Machine-learning estimates, not calculations

ML-r2SCAN+rVV10 run on P4132 Nb3Al2C(100) on P4/mmm MnGa(001) finished: separation work = 3.8 J/m²
ML-r2SCAN+rVV10 run on HoAs (100) [Fm-3m]/Cu2GeSe3 (010) [Cc] junction (remark: this method failed a lab check: work of separation) finished: separation work = 0.97 J/m²